Values estimated by a neural network for known or invented materials (not first-principles results).

Ca dissolved in Co at 750 K | ML-r2SCAN meta-GGA | intergranular segregation free energy: -1.47 eV
Zr dissolved in Ir at 900 K | ML-r2SCAN meta-GGA | intergranular segregation free energy: -0.73 eV
Mg in Ti at 450 K | ML-r2SCAN meta-GGA | intergranular segregation free energy: -0.17 eV
B dissolved in Ir at 800 K | ML-r2SCAN meta-GGA | intergranular segregation free energy: -1.61 eV